{"compound": "film of BP(100) [F-43m] on Tl2PtCl6(100) [Fm-3m]", "method": "ML-r2SCAN+rVV10", "remark": "this method failed a lab check", "work of separation [J/m²]": 0.38}
{"compound": "film of Sr2NBr(10-14) [R-3m] on GaP(110) [F-43m]", "method": "ML-r2SCAN+rVV10", "remark": "this method failed a lab check", "work of separation [J/m²]": 0.76}